Values estimated by a neural network for possibly hypothetical materials (not first-principles results).

ML-HSE06+SOC run on InP/GaAsSb (Sb content 43.75%) heterostructure (substrate: ZnTe(001)) (remark: this method failed a lab check) finished: electron barrier from InP into GaAs0.5625Sb0.4375 = -0.01 eV
ML-DFT-HSE06 run on IrNa3F6 (P21/c, no. 14) finished: predicted VBM–CBM gap = 4.80 eV
ML-DFT-r2SCAN run on Fe (P63/mmc), (10-10) surface finished: E_vac − EF = 4.43 eV
ML-r²SCAN+rVV10 run on C30H26Mn3N4O10 (Cc, no. 9) finished: electron effective mass m* = 8.1 m₀
ML-r²SCAN+rVV10 run on InGeS3 (R-3, no. 148), temperature: 300 finished: directionally averaged lattice thermal conductivity κl at 300 K for a monoisotopic composition (Peierls–Boltzmann equation, r2SCAN) = 5.6 W/mK
ML-DFT-r2SCAN run on interface between Y5Sn3 and Si(001), with interfacial S finished: interface energy = -0.42 J m-2
ML-DFT-r2SCAN run on largely disordered IrPb on amorphous SiO2 (remark: a learned potential made the glass; this method failed a lab check) finished: WF_eff = 3.83 eV
ML-DFT-r2SCAN run on Pd7Mo7Fe42Ti7Ta (P4/mmm, no. 123) finished: G = 74 GPa
ML-r²SCAN+U+rVV10 run on WHg3Zn3ICl6 (Cmcm, no. 63) finished: bulk modulus K = 20.5 GPa
ML-r²SCAN+rVV10 run on AgBa14P2N3 (R3m, no. 160) finished: G = 4.90 GPa
ML-DFT-r2SCAN run on RuAgTeS6 (P-31c, no. 163) (remark: without LO-TO splitting) finished: highest-frequency Γ mode without LO–TO splitting = 386 cm^-1
ML-HSE06+SOC run on In0.5625Ga0.4375Sb/In0.1875Al0.6875Ga0.125Sb on AlSb(001) (remark: this method failed a lab check) finished: hole barrier from In0.5625Ga0.4375Sb into In0.1875Al0.6875Ga0.125Sb = 0.41 eV